Output of a DFT surrogate for possibly hypothetical materials.

Q: What does ML-r²SCAN give for a chlorine atom occupying an oxygen lattice site (ClO) in monoclinic ZrO2 (P21/c) (remark: further charges may be stable)?
A: The (+1/0) CTL above the VBM is 4.78 eV.

Task: estimate the ML-HSE06 result for a nitrogen antisite on the aluminum site (NAl) in monoclinic YAl3N4 (Cm) (remark: further charges may be stable).
Answer: (+1/0) CTL above the VBM 1.34 eV